Estimated by a model fitted to DFT

Calculations on I41/amd Sn(101) on Ibam V6Si5(011) with surrogate r²SCAN+rVV10 yield an interface separation energy of 2.06 J/m^2.

Calculations on the tetragonal Rb2HgO2(101)/trigonal ThCu2P2(10-11) interface with surrogate r²SCAN+rVV10 yield an interface separation energy of 1.53 J/m^2.

With surrogate r²SCAN+rVV10, we obtain for P4/mbm V3B2(201) on P4/mmm NbIr(101) an interface separation energy of 5.09 J/m^2.

Calculations on the cubic V3Si(100)/cubic SmRh(100) interface with surrogate r²SCAN+rVV10 yield an interface separation energy of 4.4 J/m^2.

Calculations on the cubic HoAs(100)/rhombohedral NiS(11-20) interface with surrogate r²SCAN+rVV10 yield an interface separation energy of 1.43 J/m^2.

With surrogate r²SCAN+rVV10, we obtain for the rhombohedral Bi(0001)/cubic Ni(110) interface an interface separation energy of 2.04 J/m^2.

With surrogate r²SCAN+rVV10, we obtain for Fm-3m Rh(111) on P6/mmm TaB2(0001) an interface separation energy of 6.1 J/m^2.

With surrogate r²SCAN+rVV10, we obtain for the hexagonal YGa2(0001)/cubic La(111) interface an interface separation energy of 2.47 J/m^2.

Calculations on the cubic Au(111)/orthorhombic RuP2(010) interface with surrogate r²SCAN+rVV10 (remark: this method failed a lab check: work of separation) yield an interface separation energy of 2.1 J/m^2.

With surrogate r²SCAN+rVV10, we obtain for the hexagonal Hf(0001)/hexagonal Hf5Al3N(0001) interface an interface separation energy of 4.22 J/m^2.

With surrogate r²SCAN+rVV10, we obtain for a Li(110) coating on RhSi(001) (FeSi structure) (remark: this method has passed no lab check, and failed one on pairs that react) a work of interfacial separation per unit area of 2.27 J/m^2.

With surrogate r²SCAN+rVV10, we obtain for P4/nmm BaHBr(001) on I4/mmm Ca4Sb2O(001) an interface separation energy of 0.65 J/m^2.

With surrogate r²SCAN+rVV10, we obtain for the tetragonal TaP(101)/cubic MgAu(111) interface an interface separation energy of 2.21 J/m^2.

With surrogate r²SCAN+rVV10, we obtain for P-3m1 ZrTe2(0001) on P-31c Ti6O(0001) an interface separation energy of 2.03 J/m^2.

Calculations on the orthorhombic CsS(011)/rhombohedral KNdS2(10-14) interface with surrogate r²SCAN+rVV10 yield an interface separation energy of 0.29 J/m^2.

Calculations on a Ca(111) coating on B-ended TaB2(0001) (aluminium diboride structure) with surrogate r²SCAN+rVV10 (remark: this method has passed no lab check, and failed one on pairs that react) yield a work of interfacial separation per unit area of 2.96 J/m^2.